PdCaF5 (P4/mmm) by ML-r2SCAN meta-GGA => ρλ along the worst axis 291 ×10⁻¹⁶ Ω m²
K4Se3 (C2221) by ML-r2SCAN+rVV10 => elastic tensor component C44 7.9 GPa
monoclinic Ag5WO6 (C2/m, monoclinic) by ML-r2SCAN meta-GGA => interband ε_2 averaged over 800–2500 nm 4.2
Sr2AlO3F (P4/nmm) by ML-r2SCAN with spin–orbit coupling => conduction-band spin-splitting coefficient α 0.0000 eV Å